Estimated by a model fitted to DFT

formula	space group	case	functional	result
InGaZnO4	P2/m, #10	pair made of an In-site vacancy and substitutional Y on the Zn site, ordered alloy	ML-HSE06	binding energy (positive if they attract) (Y_Zn(+1) + v_In(0) → Y_Zn–v_In(+1)) 0.37 eV
wurtzite ZnO	P63mc	K on Zn's site next to S on O's site	estimated HSE06	binding energy (positive if they attract) (K_Zn(+1) + S_O(+2) → K_Zn–S_O(+3)) 2.93 eV
bixbyite In2O3	-	pair made of an O-site vacancy and substitutional Re on the In site	ML-predicted HSE06	binding energy (positive if they attract) (Re_In(+1) + v_O(+1) → Re_In–v_O(+2)) 0.15 eV
Si	-	pair made of C in an interstitial position and a substitutional Pd impurity	ML-HSE06	binding energy (positive if they attract) (Pd_Si(+1) + C_i(0) → Pd_Si–C_i(+1)) 1.42 eV
monoclinic HfO2	-	pair made of N in an interstitial position and substitutional As on the O site	ML-predicted HSE06	binding energy (positive if they attract) (As_O(-1) + N_i(-1) → As_O–N_i(-2)) 0.17 eV
GaP	-	pair made of substitutional Li on the Ga site and substitutional Hf on the Ga site	ML-estimated HSE06	binding energy (positive if they attract) (Hf_Ga(+1) + Li_Ga(-2) → Hf_Ga–Li_Ga(-1)) 0.81 eV
zinc-blende SiGe	F-43m	La on Ge's site next to Sc on Si's site, an ordered alloy	surrogate HSE06	binding energy (positive if they attract) (between neutral defects) 1.15 eV
bromellite (BeO)	-	pair made of substitutional Ta on the Be site and substitutional N on the O site	surrogate HSE06	binding energy (positive if they attract) (between neutral defects) 6.01 eV
zircon-type HfSiO4	-	pair made of a Si-site vacancy and substitutional Ga on the Hf site	ML-predicted HSE06	binding energy (positive if they attract) (Ga_Hf(+1) + v_Si(0) → Ga_Hf–v_Si(+1)) 1.5 eV
zinc-blende GaAs	F-43m	C on As's site next to interstitial N	ML-predicted HSE06	binding energy (positive if they attract) (C_As(-1) + N_i(+1) → C_As–N_i(0)) 1.22 eV
quartz (SiO2)	P3221, #154	pair made of substitutional Fe on the Si site and substitutional Al on the Si site	estimated HSE06	binding energy (positive if they attract) (Al_Si(-1) + Fe_Si(-1) → Al_Si–Fe_Si(-2)) -1.15 eV
ZrSiO4	I41/amd, #141	pair made of H in an interstitial position and substitutional B on the Si site	ML-predicted HSE06	binding energy (positive if they attract) (between neutral defects) 5.89 eV
monoclinic ZrO2	P21/c, #14	pair made of the Zr self-interstitial and substitutional Nb on the Zr site	estimated HSE06	binding energy (positive if they attract) (Nb_Zr(-1) + Zr_i(-1) → Nb_Zr–Zr_i(-2)) 0.85 eV
cubic Y2O3	-	pair made of substitutional Be on the Y site and substitutional B on the Y site	surrogate HSE06	binding energy (positive if they attract) (B_Y(0) + Be_Y(-1) → B_Y–Be_Y(-1)) 0.52 eV
anatase TiO2	I41/amd, #141	pair made of substitutional S on the O site and substitutional As on the Ti site	ML-HSE06	binding energy (positive if they attract) (Fermi level at the conduction band's bottom) 0.61 eV
CdTe	-	pair made of substitutional Nb on the Cd site and substitutional Cl on the Te site	surrogate HSE06	binding energy (positive if they attract) (Cl_Te(+1) + Nb_Cd(+1) → Cl_Te–Nb_Cd(+2)) -0.12 eV
theta-Al2O3	-	pair made of substitutional Mn on the Al site and substitutional F on the O site	surrogate HSE06	binding energy (positive if they attract) (F_O(+1) + Mn_Al(-1) → F_O–Mn_Al(0)) 0.99 eV
hexagonal La2O3	P-3m1	Mg on La's site next to interstitial Cl	ML-predicted HSE06	binding energy (positive if they attract) (between neutral defects) 2.54 eV
beta-Ga2O3	C2/m, #12	pair made of Ni in an interstitial position and substitutional Mg on the Ga site	ML-predicted HSE06	binding energy (positive if they attract) (Mg_Ga(-1) + Ni_i(+1) → Mg_Ga–Ni_i(0)) 0.64 eV
rutile SnO2	P42/mnm	S on O's site next to Sb on Sn's site	ML-HSE06	binding energy (positive if they attract) (S_O(0) + Sb_Sn(+1) → S_O–Sb_Sn(+1)) 0.01 eV
diamond (C)	-	pair made of a substitutional Ga impurity and a substitutional Be impurity	ML-estimated HSE06	binding energy (positive if they attract) (Be_C(0) + Ga_C(-1) → Be_C–Ga_C(-1)) 3.85 eV
h-BN	P63/mmc	Li on B's site next to Y on B's site	ML-estimated HSE06	binding energy (positive if they attract) (Li_B(-1) + Y_B(0) → Li_B–Y_B(-1)) 1.65 eV
2H-WSe2	P63/mmc	Ag on W's site next to interstitial F	surrogate HSE06	binding energy (positive if they attract) (Ag_W(-2) + F_i(-1) → Ag_W–F_i(-3)) -0.4 eV
β-Si3N4	P63/m	Mg on Si's site next to Te on N's site	estimated HSE06	binding energy (positive if they attract) (Mg_Si(-2) + Te_N(+1) → Mg_Si–Te_N(-1)) 1.78 eV
HfZrO4	Pc, #7	pair made of substitutional F on the O site and substitutional C on the Zr site, ordered alloy	ML-HSE06	binding energy (positive if they attract) (C_Zr(-4) + F_O(+1) → C_Zr–F_O(-3)) 1.5 eV
2H-MoS2	P63/mmc, #194	pair made of substitutional Br on the S site and substitutional Be on the Mo site	ML-HSE06	binding energy (positive if they attract) (between neutral defects) 2.17 eV
GaN	-	pair made of substitutional P on the Ga site and substitutional Mn on the Ga site	ML-HSE06	binding energy (positive if they attract) (between neutral defects) 2.39 eV
rhombohedral LaAlO3	R-3c, #167	pair made of Li in an interstitial position and substitutional Cd on the La site	surrogate HSE06	binding energy (positive if they attract) (Fermi level at the valence band's top) 0.36 eV
InP	-	pair made of substitutional Mn on the In site and substitutional B on the In site	ML-estimated HSE06	binding energy (positive if they attract) (between neutral defects) 0.02 eV
tetragonal GeO2	-	pair made of F in an interstitial position and substitutional Al on the Ge site	estimated HSE06	binding energy (positive if they attract) (Al_Ge(-1) + F_i(-1) → Al_Ge–F_i(-2)) -0.18 eV
romarchite (SnO)	-	pair made of N in an interstitial position and substitutional Mg on the Sn site	estimated HSE06	binding energy (positive if they attract) (Fermi level at the conduction band's bottom) 0.59 eV
sinoite (Si2N2O)	-	pair made of substitutional Sn on the Si site and substitutional P on the Si site	ML-HSE06	binding energy (positive if they attract) (Fermi level at the conduction band's bottom) -1.42 eV